Estimated by a model fitted to DFT

crystal  method  remark  work of separation [J/m²]
hexagonal NbSi2(0001) on top of rhombohedral Te4O9(0001)  ML-estimated r²SCAN+rVV10  this method failed a lab check: work of separation  1.72
tetragonal BaCu2O2(100) on top of monoclinic Nb2O5(100)  ML-estimated r²SCAN+rVV10  -  1.5
hexagonal ThNi2(10-10) on top of tetragonal CuInTe2(001)  ML-estimated r²SCAN+rVV10  this method failed a lab check: work of separation  2.41
hexagonal Sc5Si3(10-10) on top of cubic CsPbF3(110)  ML-estimated r²SCAN+rVV10  this method failed a lab check: work of separation  1.39
cubic TmIn3(110) on top of cubic Mo3Ga(100)  ML-estimated r²SCAN+rVV10  -  3.04
tetragonal W5Si3(110) on top of cubic ZrC(100)  ML-estimated r²SCAN+rVV10  -  3.81
hexagonal SrAg5(11-21) on top of cubic LaPt2(111)  ML-estimated r²SCAN+rVV10  -  2.01
tetragonal W2B(001) on top of monoclinic CuAl(001)  ML-estimated r²SCAN+rVV10  -  4.57
cubic SmRh(100) on top of orthorhombic CoB(210)  ML-estimated r²SCAN+rVV10  -  3.96
Pm-3m NdZn(111) on P6/mmm ThIr5(0001)  ML-estimated r²SCAN+rVV10  -  4.68
cubic LaPb3(110) on top of cubic GaSb(110)  ML-estimated r²SCAN+rVV10  this method failed a lab check: work of separation  0.99
tetragonal Ta5Si3(110) on top of cubic Rh(100)  ML-estimated r²SCAN+rVV10  -  5.67
P-31c Ti3O(0001) on P63/mmc Mo2GaC(0001)  ML-estimated r²SCAN+rVV10  -  5.73
P6/mmm YB2(11-20) on Fm-3m Au(100)  ML-estimated r²SCAN+rVV10  -  2.86
Fm-3m PtSn2(110) on F-43m TbNiSb(110)  ML-estimated r²SCAN+rVV10  this method failed a lab check: work of separation  1.92
tetragonal TiAlN2(001) [rock salt (100)] on top of tetragonal NbP(101)  ML-estimated r²SCAN+rVV10  -  2.05
trigonal TiSe2(0001) on top of orthorhombic BaAg2(011)  ML-estimated r²SCAN+rVV10  -  1.17
hexagonal Ru2B3(10-10) on top of cubic Ti3InN(110)  ML-estimated r²SCAN+rVV10  -  5.52
tetragonal Cr5B3(101) on top of hexagonal Hf(10-11)  ML-estimated r²SCAN+rVV10  -  5.23
rhombohedral Ni3Se2(10-11) on top of tetragonal ZnIn2Se4(001)  ML-estimated r²SCAN+rVV10  this method failed a lab check: work of separation  0.92
Pt3Sn(111) on LaOCl(001) (matlockite structure)  ML-estimated r²SCAN+rVV10  this method failed a lab check: a work of adhesion's change between two substrates  0.46
trigonal Ti6O(0001) on top of tetragonal CoSn2(101)  ML-estimated r²SCAN+rVV10  -  3.36
cubic LaSn3(100) on top of cubic ZrMo2(100)  ML-estimated r²SCAN+rVV10  -  3.31
hexagonal Ti(0001) on top of tetragonal CaZnF4(101)  ML-estimated r²SCAN+rVV10  this method failed a lab check: work of separation  2.76